Calculated results with some random noise added

When Li at an interstitial site next to a vacant Hf site (Li_i–Va_Hf) in monoclinic HfO2 is calculated with approximate hybrid DFT (HSE06) (remark: the host may rearrange around v_Hf–Li_i(+1); the host may rearrange around v_Hf(0)), the binding energy Eb (Va_Hf^{0} + Li_i^{+} -> (Va_Hf-Li_i)^{+}, isolated defects minus complex) is 1.76 eV.